Source of all values: a machine-learned model estimating the named method's output, not calculations or measurements. Some random noise has been added.

In this work, the Eb (neutral pair from neutral constituents, energy released on pairing) for the W-B pair (W_i–B_Si) in zinc blende SiGe (modeled as an ordered alloy) at the ML-HSE06 level is about 1.67 eV.
In the case of the Ir(001)/β-gallia-type Al2O3(100) interface with 9.2 atoms/nm² of C (remark: not checked against measurements), the work of separation from ML-r2SCAN is 0.02 J/m².
The ML-r2SCAN result for the segregation energy of interstitial F at the interface of Si(110) with an overlayer of Mg (remark: an idealized interface) is about -3.6 eV.
The ML-HSE06 value of the binding energy (cost of moving the two defects far apart, all species neutral) for one Li atom in place of a host W atom paired with the Li-on-W substitution at nearest-neighbour distance in 1L-WSe2 is 0.6 eV.
Going by ML-HSE06, the pairing energy (neutral pair from neutral constituents, isolated defects minus complex) for the (Li_i + Ag_i) complex in diamond-cubic germanium should be 0.9 eV.
Within the ML-r2SCAN+rVV10 approximation, the separation energy per unit area (after relaxation, impurity kept on the side that minimizes the energy) for the TiN(001)/C-terminated W2C(110) interface after the addition of B at an areal density of 3.8 nm^-2 (remark: this method has passed no lab check, and failed one on pairs that react) takes the value about 2.3 J/m².
Applied to O at an interstitial site adjacent to Hf at an interstitial site in Si, ML-HSE06 gives the binding energy E$_b$ (neutral defects, positive = bound) as about 0.7 eV.
Density functional theory with ML-HSE06 puts the E_b (> 0 is attractive) for neutral defects for a Pt_Si-Na_Ge pair in zinc-blende Si0.5Ge0.5 (F-43m, ordered arrangement of the alloy atoms) at 1.8 eV.
The ML-HSE06 pair binding energy for neutral defects (energy released on pairing) for Sb on O's site next to interstitial Ru in rutile SnO2 (P42/mnm) is 1.3 eV.
The entry for a defect pair of a substitutional tantalum impurity at the gallium site and a substitutional bismuth impurity at the antimony site in GaSb records the ML-HSE06 binding energy E_b for neutral defects (positive if bound) as 0.5 eV.
ML-HSE06 | a complex of Nb at an interstitial site and Cu at an interstitial site in α-germanium | pair binding energy for neutral pair from neutral constituents (positive means attraction) | 0.6 eV
Note on the Ru-Pt pair (Ru_{Y}–Pt_{i}) in cubic yttrium oxide: binding energy of the complex (positive = bound) for neutral defects with ML-HSE06 is about 1.83 eV.
Here the binding energy Eb (positive if bound) for neutral pair from neutral constituents for Be_Ge-Al_i in zinc-blende Si0.5Ge0.5 (an ordered alloy) is given by ML-HSE06 as 2.64 eV.
In the ML-r2SCAN description of Sb on a host lattice site at the Pt7Cu/Si(110) interface (remark: an idealized interface), the dopant segregation energy (positive if the dopant prefers the semiconductor interior to every interface site) is -0.7 eV.
